Machine-learning estimates, not calculations

ML-predicted r²SCAN+rVV10 predicts that a hexagonal Os (0001)/cubic YRh2 (110) junction has an interfacial work of separation of 4.1 J/m2. ML-predicted r²SCAN+rVV10 gives Fd-3m HfMo2(100) on Cmcm Ta3N5(110) (remark: this method failed a lab check: work of separation) an interfacial work of separation of 3.7 J/m2. ML-predicted r²SCAN+rVV10 gives a hexagonal Mg (10-10)/tetragonal Sn (100) junction an interfacial work of separation of 1.2 J/m2. ML-predicted r²SCAN+rVV10 gives a cubic ZnS (110)/monoclinic Te2O5 (001) junction an interfacial work of separation of 0.8 J/m2. ML-predicted r²SCAN+rVV10 predicts that I-43d Y2C3(110) on P21/m ZrTe3(001) has an interfacial work of separation of 1.8 J/m2. ML-predicted r²SCAN+rVV10 predicts that Fm-3m BaO(100) on P-43m Cu3TaSe4(110) has an interfacial work of separation of 0.8 J/m2. ML-predicted r²SCAN+rVV10 predicts that a cubic ScPt (110)/cubic Pb (100) junction has an interfacial work of separation of 1.5 J/m2. ML-predicted r²SCAN+rVV10 gives a cubic InP (100)/tetragonal MgGeAs2 (001) junction an interfacial work of separation of 2.1 J/m2. ML-predicted r²SCAN+rVV10 predicts that a hexagonal Tm (10-10)/monoclinic CoGe (110) junction has an interfacial work of separation of 3.6 J/m2. ML-predicted r²SCAN+rVV10 predicts that a hexagonal Ti2AlN (0001)/orthorhombic CuSbS2 (001) junction (remark: this method failed a lab check: work of separation) has an interfacial work of separation of 3.6 J/m2. ML-predicted r²SCAN+rVV10 predicts that a cubic GaSb (110)/cubic Mg2GeO4 (110) junction has an interfacial work of separation of 1.6 J/m2. ML-predicted r²SCAN+rVV10 gives an orthorhombic InS (100)/cubic RbAu (110) junction an interfacial work of separation of 0.6 J/m2. ML-predicted r²SCAN+rVV10 gives a trigonal Sc2C (01-11)/cubic RbCl (100) junction (remark: this method failed a lab check: work of separation) an interfacial work of separation of 0.4 J/m2. ML-predicted r²SCAN+rVV10 predicts that Fm-3m Pd(111) on R-3m PtCoO2(0001) has an interfacial work of separation of 5.2 J/m2. ML-predicted r²SCAN+rVV10 gives a monoclinic PbTi3O7 (001)/orthorhombic Ba2ZnAs2 (110) junction an interfacial work of separation of 0.9 J/m2. ML-predicted r²SCAN+rVV10 predicts that a tetragonal CsAgO (110)/orthorhombic LiC (101) junction has an interfacial work of separation of 0.7 J/m2. ML-predicted r²SCAN+rVV10 predicts that a hexagonal Mg (10-10)/orthorhombic W2C (010) junction has an interfacial work of separation of 3.2 J/m2. ML-predicted r²SCAN+rVV10 gives a hexagonal Zr (10-10)/hexagonal NiAs (10-11) junction an interfacial work of separation of 4 J/m2. ML-predicted r²SCAN+rVV10 gives a cubic YH2 (110)/tetragonal Ta3B2 (110) junction an interfacial work of separation of 2.5 J/m2. ML-predicted r²SCAN+rVV10 predicts that a cubic Ir2P (111)/cubic Li2S (110) junction (remark: this method failed a lab check: work of separation) has an interfacial work of separation of 1.2 J/m2. ML-predicted r²SCAN+rVV10 predicts that a cubic Pd (110)/trigonal SiTe2 (0001) junction has an interfacial work of separation of 2.5 J/m2. ML-predicted r²SCAN+rVV10 gives the Ga (010)/Mg-terminated KMgF3 (001) interface (remark: this method failed a lab check: a work of adhesion's change between two substrates) an interfacial work of separation of 0.3 J/m2. ML-predicted r²SCAN+rVV10 gives an orthorhombic AlGaN2 (100) [wurtzite (11-20)]/cubic Mg2Si (110) junction an interfacial work of separation of 1.5 J/m2. ML-predicted r²SCAN+rVV10 gives Pm-3m CoGa(110) on Pm-3m YMg(110) an interfacial work of separation of 2.7 J/m2.